TiN (001)/baddeleyite-structured ZrO2 (−111) interface
functional: ML-r2SCAN+rVV10
remark: this method failed a lab check
work of separation: 1.24 J/m²

Co(0001) on Ta-ended Ta2AlC(0001) (211 MAX structure)
functional: ML-r2SCAN+rVV10
remark: this method failed a lab check
work of separation: 5.34 J/m²

Pt (111)/N-terminated tungsten carbide-structured TaN (10−12) interface
functional: ML-r2SCAN+rVV10
remark: this method failed a lab check
work of separation: 2.34 J/m²

Tl (0001)/Zr-terminated Zr2SnC (0001) interface
functional: ML-r2SCAN+rVV10
remark: this method failed a lab check
work of separation: 2.38 J/m²

Re (0001)/B-terminated HfB2 (0001) interface
functional: ML-r2SCAN+rVV10
remark: this method failed a lab check
work of separation: 5.61 J/m²

Pd (001)/Li2O (111) interface
functional: ML-r2SCAN+rVV10
remark: this method failed a lab check
work of separation: 0.96 J/m²

Mo(110) on TaN-ended TaN(0001) (ε-TaN structure)
functional: ML-r2SCAN+rVV10
remark: this method failed a lab check
work of separation: 3.95 J/m²

Co(0001) on Sc-ended ScB2(0001) (aluminium diboride structure)
functional: ML-r2SCAN+rVV10
remark: this method failed a lab check
work of separation: 4.07 J/m²

Mg(0001) on TaN-ended TaN(0001) (ε-TaN structure)
functional: ML-r2SCAN+rVV10
remark: this method failed a lab check
work of separation: 2.54 J/m²

Cu(111) on MgF2(110) (rutile structure)
functional: ML-r2SCAN+rVV10
remark: this method failed a lab check
work of separation: 0.55 J/m²

Ir (111)/Ti-terminated Ti2SnC (0001) interface
functional: ML-r2SCAN+rVV10
remark: this method failed a lab check
work of separation: 6.28 J/m²

Pt (111)/WO3 (001) interface
functional: ML-r2SCAN+rVV10
remark: this method failed a lab check
work of separation: 0.57 J/m²

In (101)/PtSi (011) interface
functional: ML-r2SCAN+rVV10
remark: this method failed a lab check
work of separation: 1.62 J/m²

CuAu (101)/B-terminated NbB2 (0001) interface
functional: ML-r2SCAN+rVV10
remark: this method failed a lab check
work of separation: 2.75 J/m²

La (111)/TaSi2 (0001) interface
functional: ML-r2SCAN+rVV10
remark: this method failed a lab check
work of separation: 2.96 J/m²

Cu (111)/Ti-terminated Ti2AlN (0001) interface
functional: ML-r2SCAN+rVV10
remark: this method failed a lab check
work of separation: 4.41 J/m²

CoAl (110)/zinc blende-structured SiC (110) interface
functional: ML-r2SCAN+rVV10
remark: this method failed a lab check
work of separation: 3.30 J/m²

Ba(110) on Y2SiO5(001) (X2 oxyorthosilicate structure)
functional: ML-r2SCAN+rVV10
remark: this method failed a lab check
work of separation: 1.00 J/m²

Ru(0001) on LaAlO3(10−14) (rhombohedral perovskite structure)
functional: ML-r2SCAN+rVV10
remark: this method failed a lab check
work of separation: 1.51 J/m²

Cd (0001)/Ti2N (110) interface
functional: ML-r2SCAN+rVV10
remark: this method failed a lab check
work of separation: 2.43 J/m²

Sb (0001)/ZnAl2O4 (001) interface
functional: ML-r2SCAN+rVV10
remark: this method failed a lab check
work of separation: 0.36 J/m²

Sn (100)/V-terminated SrVO3 (001) interface
functional: ML-r2SCAN+rVV10
remark: this method failed a lab check
work of separation: 0.74 J/m²

Pt (001)/PbF2 (111) interface
functional: ML-r2SCAN+rVV10
remark: this method failed a lab check
work of separation: 0.84 J/m²

Pd(001) on V-ended V3Si(001) (A15 structure)
functional: ML-r2SCAN+rVV10
remark: this method failed a lab check
work of separation: 4.98 J/m²